Read every value below as a machine-learned estimate of what the stated method would give, not as a calculation or measurement. Some random noise has been added.

Density functional theory with ML-estimated HSE06 puts the binding energy (positive if they attract) (between neutral defects) for substitutional La adjacent to substitutional Cl in diamond cubic elemental silicon at 3.8 eV.
In the case of an Ag atom occupying a Si lattice site adjacent to the Cu interstitial in zinc-blende Si0.5Ge0.5 (long-range-ordered alloy), the binding energy Eb (positive = bound) for neutral defects from ML-estimated HSE06 is 1.6 eV.
The predicted full dissociation energy (cost of separating the cluster into a vacancy and individual dopants, all neutral) for a vacancy decorated with one P and one Zn on adjacent substitutional sites in diamond cubic silicon (Fd-3m, #227), using ML-estimated HSE06, is 3.7 eV.
Turning to Ca on Si's site next to Fe on Si's site in diamond cubic Si (Fd-3m), the ML-estimated HSE06 pair binding energy for neutral defects (> 0 is attractive) amounts to about 1.62 eV.
Using ML-estimated HSE06, we find that the binding energy E$_{b}$ (neutral pair from neutral constituents, isolated defects minus complex) for interstitial fluorine neighboring a hafnium substitutional in diamond cubic Si is about 1.15 eV.
What does ML-estimated HSE06 give for the incremental binding energy (separate cluster and interstitial minus the combined complex, all neutral) of an interstitial H atom attached to the vacancy-dopant cluster TeV in diamond-cubic Ge (Fd-3m)? 1.7 eV.
Modelling the bromine–palladium complex (Br_Ge–Pd_Ge) in zinc blende SiGe (F-43m, cubic, an ordered alloy) with ML-estimated HSE06, one finds that the binding energy (positive if they attract) (between neutral defects) is 1.61 eV.
The value we adopt for the ML-estimated HSE06 binding energy Eb (> 0 is attractive) for neutral pair from neutral constituents of a nearest-neighbor Cr_Ge–Sb_Ge pair in zincblende Si₀.₅Ge₀.₅ (long-range-ordered alloy) is 1.4 eV.
For the Ru(Ge)–Sb(Si) pair in zinc-blende GeSi (long-range-ordered alloy), we find the ML-estimated HSE06 pairing energy (energy released on pairing) for neutral pair from neutral constituents to be about 1.1 eV.
Note on Bi on Si's site next to Na on Ge's site in zinc-blende SiGe (F-43m, an ordered alloy): association energy for neutral defects (energy released on pairing) with ML-estimated HSE06 is about 2.4 eV.
For H on Ge's site next to Y on Si's site in zinc-blende SiGe (F-43m, an ordered alloy), the ML-estimated HSE06 association energy (neutral pair from neutral constituents, positive means attraction) is 3.4 eV.
The ML-estimated HSE06 prediction for the binding energy (neutral pair from neutral constituents, energy released on pairing) of Sb on Ge's site next to vanadium on Ge's site in diamond-cubic Ge (Fd-3m) is 1.23 eV.
When the zinc–hafnium complex (Zn_{i}–Hf_{Si}) in zinc-blende Si0.5Ge0.5 (alloy with ordered site occupancy) is treated with ML-estimated HSE06, the Eb for neutral pair from neutral constituents (positive = bound) is 2.8 eV.
For a W–Co defect pair ($\mathrm{W_{Ge}}$–$\mathrm{Co_{i}}$) in diamond-cubic Ge, we find the ML-estimated HSE06 pair binding energy (positive if bound) for neutral pair from neutral constituents to be about 1.7 eV.
Within ML-estimated HSE06, the interstitial trapping energy (energy before capture minus energy after, neutral charge states throughout) for the vacancy-dopant cluster Te2V in Ge with an extra Fe atom between lattice sites attached comes to 2.32 eV.
Within the ML-estimated HSE06 approximation, the stepwise interstitial binding energy for the O_i defect attached to a single Zn4V defect in Si (remark: all defects neutral) takes the value 2.0 eV.
Here the full dissociation energy (cost of separating the cluster into a vacancy and individual dopants, all neutral) for a single P2Sb2V defect in Si is given by ML-estimated HSE06 as about 6.5 eV.
For a vacancy of Si next to interstitial Zn in zinc-blende SiGe (F-43m, an ordered alloy), ML-estimated HSE06 gives the pairing energy for neutral defects (positive means attraction) as 4.5 eV.
